Crystal & Space group & Method & Result \\
\hline
AgNaSb4 & #62 & ML-r2SCAN meta-GGA & ion-clamped dielectric constant (r²SCAN) 16.5 \\
ZnLuF5 & #15 & ML-r2SCAN meta-GGA & ion-clamped dielectric constant (r²SCAN) 2.24 \\
NiGeO3 & #61 & ML-r2SCAN meta-GGA & ε∞ 3.94 \\
Sn3HgGeTe2Se3 & #156 & ML-r²SCANh & ε∞ 18.4 \\
ZnTiMg14O17 & #87 & ML-HSE06 hybrid DFT & ε∞ 3.19 \\
NbTa9O25 & #82 & ML-HSE06 hybrid DFT & ε∞ 4.34 \\
SiTe3 & #9 & ML-r²SCAN and r²SCAN+rVV10 & ε∞ 10.5 \\
Ag2CdGeSe3S & #14 & ML-r2SCAN meta-GGA & ion-clamped dielectric constant (r²SCAN) 7.56 \\
BaZn4O5 & P3m1 & ML-r2SCAN meta-GGA & ion-clamped dielectric constant (r²SCAN) 4.37 \\
Al4GeSb2Te & #121 & ML-r2SCAN meta-GGA & ε∞ 10.1 \\
In2SrBa2O6 & #139 & ML-r2SCAN meta-GGA & ε∞ 4.09 \\
Ta3YO6 & #31 & ML-r2SCAN meta-GGA & ion-clamped dielectric constant (r²SCAN) 8.3 \\
ZrCaO3 & #140 & ML-r2SCAN meta-GGA & ion-clamped dielectric constant (r²SCAN) 4.30 \\
Cs2NaCrF6 & Fm-3m & ML-HSE06 hybrid DFT & ε∞ 2.28 \\
AlLa2Se5 & #8 & ML-HSE06 hybrid DFT & ε∞ 7.54 \\
InLaLi2Se4 & #121 & ML-r2SCAN meta-GGA & ε∞ 6.54 \\
Re2Mo3Ba3Cs2O20 & #9 & ML-HSE06 hybrid DFT & ε∞ 3.06 \\
KCaMgAgBr6 & R3m & ML-r2SCAN meta-GGA & ion-clamped dielectric constant (r²SCAN) 3.11 \\
Rb6SiS2Br2O2 & #1 & ML-HSE06 hybrid DFT & ε∞ 2.64 \\
Sr2AgC3SeN5 & P21 & ML-r2SCAN meta-GGA & ε∞ 3.66 \\
SrOHF & #199 & ML-HSE06 hybrid DFT & ε∞ 2.28 \\
Ca5As3O12I & #173 & ML-r2SCAN meta-GGA & ion-clamped dielectric constant (r²SCAN) 3.25 \\
BiMgO5As & #2 & ML-r2SCAN meta-GGA & ε∞ 3.74 \\
BiAgRbCs & #11 & ML-r2SCAN meta-GGA & ion-clamped dielectric constant (r²SCAN) 7.08 \\
HgZn4S5 & #214 & ML-r2SCAN meta-GGA & ion-clamped dielectric constant (r²SCAN) 5.96 \\
Na2O2·8H2O & #15 & ML-HSE06 hybrid DFT & ε∞ 2.14 \\
La2SrSe4 & #122 & ML-HSE06 hybrid DFT & ε∞ 7.13 \\
Ni2Cu4Li4Na2O9 & #2 & ML-r2SCAN meta-GGA & ion-clamped dielectric constant (r²SCAN) 5.05 \\
W2ZnCuO8 & #1 & ML-HSE06 hybrid DFT & ε∞ 4.53 \\
Zn7Sr6F26 & #71 & ML-r2SCAN meta-GGA & ion-clamped dielectric constant (r²SCAN) 2.29 \\
Ga2CaSe4 & #97 & ML-r²SCAN and r²SCAN+rVV10 & ε∞ 6.44 \\
V2NiHfO7 & #5 & ML-r2SCAN meta-GGA & ε∞ 5.52 \\